Estimated by a model fitted to DFT

hexagonal lanthanum sesquioxide (P3̄m1, trigonal), tellurium dopant on an oxygen site paired with an aluminum dopant on a lanthanum site | ML-estimated hybrid DFT (HSE06) | complex binding energy ((Al_La-Te_O) (q = -1) from Al_La (q = -1) + Te_O (q = 0), positive if bound): 1.07 eV
GaN (gallium mononitride), gallium vacancy defect paired with a magnesium dopant on a gallium site | ML-hybrid DFT (HSE06) | complex binding energy ((Mg_Ga-Vac_Ga) (q = -3) from Mg_Ga (q = -1) + Vac_Ga (q = -2), positive if bound): -0.62 eV